Ta6RuTe2 (space group P-62m, No. 189) | ML-DFT (r2SCAN) | resistivity ρ at 300 K 110 μΩ cm
CaZnGe2O6 (space group C2/c, No. 15) | ML-DFT (r2SCAN) | isotopically pure average lattice thermal conductivity at room temperature (r2SCAN, BTE) 4 W m-1 K-1
Th2Os (space group Pnma, No. 62), (100) slab | ML-DFT (r2SCAN) | specific surface energy 1.2 J/m^2
YMg16Al12 (space group I-43m, No. 217), (110) slab | ML-DFT (r2SCAN) | work function φ 3.8 eV
amorphous W54Na21B20Sr5 oxide | ML-DFT (r2SCAN) (remark: a learned potential made the glass) | ε(0) 8
Na2Zn8Sn3Os2O20 (space group R-3c, No. 167), Zn and Na on each other's sites, charge: 0 | ML-DFT (r2SCAN) | ΔE for site exchange of a nearby atom pair 1.6 eV
CaZrAs2 (space group R-3m, No. 166) | ML-r2SCAN+rVV10 | bulk modulus 78 GPa
SrTi0.75Sn0.25O3/SrSnO3 heterojunction, strained to KTaO3 (001) | an ML model of a dielectric-dependent hybrid + spin-orbit coupling (remark: this method failed a lab check) | conduction band offset (SrSnO3 relative to SrSn0.25Ti0.75O3) 0.1 eV